Estimated by a model fitted to DFT

surrogate r²SCAN+rVV10 gives the Bi(0001)/SnO2-ended BaSnO$_3$(001) interface (remark: this method failed a lab check: a work of adhesion's change between two substrates) a work of separation of 0.7 J/m².
surrogate r²SCAN+rVV10 gives a rhombohedral Sb$_2$Te$_3$(0001)/orthorhombic Cu$_2$CdGeS$_4$(010) junction a work of separation of 0.29 J/m².
surrogate r²SCAN+rVV10 predicts that Fm-3m BaTe(100) on R-3m GaGeTe(0001) has a work of separation of 0.27 J/m².
surrogate r²SCAN+rVV10 gives a cubic LuMg(111)/cubic Li$_2$S(111) junction (remark: this method failed a lab check: work of separation) a work of separation of 0.99 J/m².
surrogate r²SCAN+rVV10 gives a cubic PtAs$_2$(110)/cubic BaSnO$_3$(110) junction a work of separation of 1.54 J/m².
surrogate r²SCAN+rVV10 predicts that a cubic Ag(111)/monoclinic Zn$_3$Mo$_2$O$_9$(001) junction (remark: this method failed a lab check: work of separation) has a work of separation of 0.74 J/m².
surrogate r²SCAN+rVV10 gives Pm-3n Nb3Au(100) on Fm-3m PaAs(100) a work of separation of 2.75 J/m².
surrogate r²SCAN+rVV10 predicts that a hexagonal LaGa$_2$(0001)/rhombohedral Bi$_2$GeTe$_4$(0001) junction (remark: this method failed a lab check: work of separation) has a work of separation of 2.01 J/m².